Learned estimates of DFT results for known or invented materials (not simulated directly)

| Crystal | Method | Remark | Unrelaxed work of adhesion [J/m^2] |
|---|---|---|---|
| TaW/a-ZrO2 | ML-r2SCAN | a learned potential made the glass | 3.6 |
| crystalline NbZrN2 on amorphous HfO2 with 7 O/nm² between them | ML-r2SCAN | a learned potential made the glass | 4.4 |
| Lu3Tc on amorphous ZrO2 with 2 O/nm² between them | ML-r2SCAN | a learned potential made the glass | 4.6 |
| crystalline Cr3W/a-Al2O3 | ML-r2SCAN | a learned potential made the glass | 2.8 |
| crystalline Hf3TaC4/a-HfO2 | ML-r2SCAN | a learned potential made the glass | 2.0 |
| crystalline RuTa/a-ZrO2, with 2 interfacial O atoms per nm² | ML-r2SCAN | a learned potential made the glass | 3.7 |
| HfMn/a-HfO2 | ML-r2SCAN | a learned potential made the glass | 3.6 |
| IrSn/a-ZrO2, with 2 interfacial O atoms per nm² | ML-r2SCAN | a learned potential made the glass | 1.8 |
| crystalline AlTa/a-ZrO2 | ML-r2SCAN | a learned potential made the glass | 3.1 |
| Ru3V on amorphous ZrO2 with 4.5 O/nm² between them | ML-r2SCAN | a learned potential made the glass | 2.8 |
| largely disordered Cd3Ca/a-Al2O3 | ML-r2SCAN | a learned potential made the glass | 1.9 |
| InZr on amorphous HfSiO4 | ML-r2SCAN | a learned potential made the glass | 0.8 |
| crystalline Ta3TiN4/a-Al2O3, with 4.5 interfacial O atoms per nm² | ML-r2SCAN | a learned potential made the glass | 4.0 |
| Be3Mg/a-SiO2 | ML-r2SCAN | a learned potential made the glass | 1.6 |
| crystalline MoVN2/a-HfO2 | ML-r2SCAN | a learned potential made the glass | 2.0 |
| Sn3W/a-ZrO2 | ML-r2SCAN | a learned potential made the glass | 0.5 |